Learned estimates of DFT results for real and hypothetical materials

With ML-r2SCAN, we obtain for neutral Va_{Hg} in HgCd2S3 [Fdd2] (Hg-rich conditions) a formation energy of 2.76 eV.

Calculations on SrCa2 [I4/mmm] with ML-r2SCAN yield a predicted energy band gap of 0.00 eV.

With ML-r2SCAN, we obtain for LaCuMgS3 [Cmcm] a predicted energy band gap of 1.52 eV.

Calculations on AlN(0001) contacted by MgGa2 with ML-r2SCAN with HSE06 band edges (remark: this method failed a lab check) yield a Φ_Bn of 2.58 eV.

Calculations on the TbErBe2Si4Ge2 (103) surface [I4/mmm] with ML-r2SCAN yield a workfunction of 4.11 eV.

Calculations on the LuGaO3 (11-20) surface [P63cm] (from the bulk band edges) with ML-r2SCAN yield a valence band maximum below the vacuum level of 6.40 eV.

Calculations on Ca on Dy's site in Ca2DyNbO6 [P21/c] (in the growth that favours it most) with ML-r2SCAN with HSE06 band edges (remark: further charges may be stable) yield a defect formation energy at mid-gap of -0.16 eV.

Calculations on neutral Va_{Ac} in AcSb2Se4 [Cmcm] (Ac-rich conditions) with ML-r2SCAN+rVV10 yield a formation energy of 5.19 eV.